ML estimates for real and hypothetical materials (not calculations):

CaCo3GaSi in No. 63 / ML-DFT-r2SCAN / mass per unit volume: 5.7 g/cm3
RaV2O3(PO4)2 in No. 167 / ML-DFT-HSE06 / mass per unit volume: 4.2 g/cm3
RhIr3Si2 in No. 115 / ML-DFT-r2SCAN / mass per unit volume: 14 g/cm3
V6Ru5WS6O15 in Pna21 / ML-r2SCAN+U / mass per unit volume: 6.0 g/cm3
PtCoSi in P-62m / ML-DFT-r2SCAN / mass per unit volume: 12 g/cm3
La2PdZn4Ge3 in No. 115 / ML-DFT-r2SCAN / mass per unit volume: 7.4 g/cm3
LiSc3 in P2/m / ML-DFT-r2SCAN / mass per unit volume: 2.5 g/cm3
ReO3Cl in No. 13 / ML-r2SCAN+rVV10 / mass per unit volume: 4.9 g/cm3